Estimates, from a fitted model

# ML-estimated isotropic shear modulus [GPa]
Ti₂.₉₉Cr₀.₀₁AlLiN 85
Y₀.₉₇Ca₀.₀₃CrO₃ 107
Cu₂Ga₀.₀₅Ge₀.₉₅S₃ 29.4
Rh₀.₉₅Pd₀.₀₅ 136
BaZn(CO3)2 30.0
DyP3Zn3 48.4
Pnma Mg2IrO4 67
Fe₀.₀₅Zn₁₀.₂₉Co₂.₆₁ 54